Output of a DFT surrogate for known or invented materials

Task: estimate the ML-DFT-r2SCAN result for melt-quenched amorphous 90.7SiO2–9.3La2O3 (mol%) (remark: a learned potential made the glass).
Answer: energy of formation -3.0 eV atom⁻¹

Task: estimate the ML-r2SCAN+rVV10 with HSE06 band edges result for the Cr(110)/LiGaO2(010) interface.
Answer: n-type barrier height 1.0 eV

Task: estimate the ML-HSE06+SOC result for an Al0.9375Ga0.0625As0.9375Sb0.0625/In0.1875Al0.8125As0.3125P0.6875 heterostructure on a (110) GaAs0.1875P0.8125 substrate (remark: this method failed a lab check).
Answer: valence band offset (first layer relative to the second layer) 0.5 eV

Q: What does ML-DFT-r2SCAN give for the (110) surface of BaCaBiNbO6 in Pc?
A: The E_vac − E_VBM is 4.7 eV.

Q: What does ML-DFT-HSE06 give for Cs6Tl2Pb12Se4O33 in No. 1?
A: The predicted VBM–CBM gap is 3.1 eV.

Task: estimate the ML-DFT-HSE06 result for Cs2N2O4 in No. 14.
Answer: high-frequency dielectric constant 2.3

Task: estimate the ML-r2SCAN+rVV10 result for a cubic LaN(100)/rhombohedral BaTiO3(11-20) stack (remark: this method failed a lab check).
Answer: work per unit area to separate the interface into two free surfaces 0.8 J/m²

Q: What does ML-DFT-PBEsol give for intermetallic La2RhAu in No. 38?
A: The predicted VBM–CBM gap is 0.0 eV.